Formula & Symmetry & Case & Method & Result \\
\hline
FeGaF6 & R-3 & (11-20) surface & ML-r2SCAN+U & energy of occupied surface states above the valence band maximum 1.31 eV \\
Ca3Pt2As4 & C2/m & - & ML-r2SCAN & bandgap calculated with spin–orbit coupling (SOC) 0.00 eV \\
Sn$_7$OsW$_8$O$_{32}$ & P1, triclinic & - & ML-r2SCAN & energy change from FM to the most stable non-FM ordering -2 meV per magnetic atom \\
Na$_2$TiWO$_6$ & R3, rhombohedral & - & ML-r2SCAN+U & effective mass of holes in the a–b plane 4.4 m_e \\
La$_2$Pd$_6$P$_3$ & P-62m, hexagonal & - & ML-r2SCAN & ratio of absorption cross-section to particle volume for a small sphere suspended in water at wavelengths of 700 to 1350 nm 5.29 μm²/μm³ \\
Fe2Hf3Sn(PO4)6 & P1 & - & ML-r2SCAN+U shifted to the HSE06 gap & n at 589 nm 1.70 \\
Ba$_3$Al$_2$B$_2$ & Amm2, orthorhombic & - & ML-r2SCAN & vibrational free energy F$_{vib}$ at T = 1000 K -397 meV/atom \\
MgAg$_6$Al$_2$ & P4/mmm, tetragonal & - & ML-r2SCAN & universal anisotropic index 7.2 \\
Ag2TiSe3 & C2/m & - & ML-r2SCAN+rVV10 & stiffness coefficient c$_{11}$ 78 GPa \\
HfZnAl$_6$ & P4/mmm, tetragonal & - & ML-r2SCAN & calculated density 5.15 g/cm³ \\
SrBi15Yb12O48 & P1 & - & ML-r2SCAN & average volume per atom 13.9 Å^3/atom \\
KPt$_2$As$_3$ & R-3m, rhombohedral & - & ML-HSE06 & optical refractive index 3.45 \\
K$_3$CaMn$_{17}$O$_{35}$ & Pm, monoclinic & - & ML-r2SCAN+U & site magnetic moment (max.) 3.12 Bohr magnetons \\
Si$_{1-x}$Ge$_x$ (x = 0.5)/In$_{0.375}$Ga$_{0.625}$As$_{0.75}$P$_{0.25}$ interface, pseudomorphic on GaAs(001) & - & - & ML-HSE06+SOC & predicted E$_g$(Si$_{0.5}$Ge$_{0.5}$) 0.87 eV \\
CaSn$_2$RhAu & Cm, monoclinic & - & ML-r2SCAN & stiffness coefficient c$_{12}$ 55 GPa \\
orthorhombic BeSiN$_2$(010)/cubic BaSnO$_3$(100) heterojunction & - & - & ML-r2SCAN+rVV10 with HSE06 band edges & conduction-band edge of BeSiN$_2$ above that of BaSnO$_3$ 4.84 eV \\
Cs$_2$TlScTe$_4$ & P2/m, monoclinic & - & ML-r2SCAN+rVV10 & cohesive energy (E$_{coh}$) 3.32 eV per atom \\
Cd$_{0.0625}$Mg$_{0.9375}$S$_{0.75}$Te$_{0.25}$/In$_x$Ga$_{1-x}$As (x = 0.5) interface, pseudomorphic on GaAs(001) & - & - & ML-HSE06+SOC & predicted E$_g$(In$_{0.5}$Ga$_{0.5}$As) 0.79 eV \\
Tl2TiMoO8 & I-4 & - & ML-r2SCAN & calculated density 7.64 g/cm³ \\
LiCa2Y4Al2AgTe12 & P-1 & - & ML-r2SCAN & hole polaron effective mass 0.81 m_e \\
Ge$_{1-x}$Sn$_x$ (x = 0.125)/Si$_{1-x}$Ge$_x$ (x = 0.53125) interface, pseudomorphic on Si$_{0.75}$Ge$_{0.25}$(001) & - & - & ML-HSE06+SOC & predicted E$_g$(Ge$_{0.875}$Sn$_{0.125}$) 0.242 eV \\
CaGd$_2$PtO$_5$ & P4/mbm, tetragonal & - & ML-r2SCAN & E 110 GPa \\
Ca$_2$Ag$_3$AlGe$_4$ & P-4m2, tetragonal & - & ML-r2SCAN & energy of zero-point lattice vibrations 26.5 meV/atom \\
InSb$_3$I$_4$Cl$_8$ & Cm, monoclinic & - & ML-r2SCAN+rVV10 & m$_h$* (∥ c) 2.12 m_e \\